Estimated by a model fitted to DFT

Crystal  Space group  System  Functional  Remark  Result
4H-SiC  -  Fe–Si defect pair (Fe_i–Si_C)  ML-estimated HSE06 hybrid DFT  -  binding energy (positive if they attract) (Si_C(0) + Fe_i(+2) → Si_C–Fe_i(+2)) 1.18 eV
cubic BN  F-43m  Cu–F defect pair (Cu_i–F_N)  estimated HSE06 hybrid DFT  -  binding energy (positive if they attract) (F_N(+1) + Cu_i(+1) → F_N–Cu_i(+2)) 0.04 eV
monoclinic HfZrO4  Pc  F–In defect pair (F_i–In_Hf), long-range-ordered alloy  ML-HSE06 hybrid DFT  -  binding energy (positive if they attract) (between neutral defects) 1.01 eV
monoclinic ZrO2  P2_1/c  Ni–Nb defect pair (Ni_i–Nb_Zr)  estimated HSE06 hybrid DFT  -  binding energy (positive if they attract) (Nb_Zr(-1) + Ni_i(-1) → Nb_Zr–Ni_i(-2)) 0.28 eV
AlN  -  Na–Ca defect pair (Na_Al–Ca_Al)  estimated HSE06 hybrid DFT  -  binding energy (positive if they attract) (Ca_Al(-1) + Na_Al(-1) → Ca_Al–Na_Al(-2)) -0.15 eV
β-Si3N4  -  vacancy–Be defect pair (V_Si–Be_Si)  ML-estimated HSE06 hybrid DFT  shallow levels aren't counted  transition level above valence band (-1/-2) 1.68 eV
monoclinic HfO2  P2_1/c  Li–Y defect pair (Li_i–Y_Hf)  estimated HSE06 hybrid DFT  -  binding energy (positive if they attract) (Y_Hf(-1) + Li_i(+1) → Y_Hf–Li_i(0)) 0.32 eV
bixbyite In2O3  -  N–Cu defect pair (N_i–Cu_i)  ML-HSE06 hybrid DFT  -  binding energy (positive if they attract) (between neutral defects) 1.53 eV
GaN  -  Y–La defect pair (Y_Ga–La_Ga)  estimated HSE06 hybrid DFT  shallow levels aren't counted  transition level above valence band (+1/0) 0.23 eV
sapphire (Al2O3)  -  Ti–Na defect pair (Ti_Al–Na_Al)  estimated HSE06 hybrid DFT  -  binding energy (positive if they attract) (Fermi level at the conduction band's bottom) -0.83 eV
tetragonal GeO2  P4_2/mnm  diffusion of Ge-site C via Ge vacancies, rutile, net charge -4  surrogate r2SCAN meta-GGA  -  migration barrier 3.01 eV
zircon-type HfSiO4  -  Hf–B defect pair (Hf_i–B_Si)  estimated HSE06 hybrid DFT  -  binding energy (positive if they attract) (between neutral defects) 6.05 eV
Si  -  Fe–S defect pair (Fe_i–S_Si)  ML-HSE06 hybrid DFT  -  binding energy (positive if they attract) (S_Si(+1) + Fe_i(+1) → S_Si–Fe_i(+2)) 0.31 eV